Estimated by a model fitted to DFT

Pmmn Cu3Al(001) on I4/mmm NbGa3(112) | ML-estimated r2SCAN+rVV10 | work of separation W$_{sep}$: 2.8 J m-2
Na(110)/calcium hexaboride-type LaB$_{6}$(111) | ML-estimated r2SCAN+rVV10 (remark: this method has passed no lab check, and failed one on pairs that react) | work of separation W$_{sep}$: 0.9 J m-2